A fitted model's guesses.

ML-r²SCAN+rVV10 run on amorphous 36.1Al₂O₃·50.3HfO₂·13.6SiO₂ (remark: a learned potential made the glass) finished: E = 143 GPa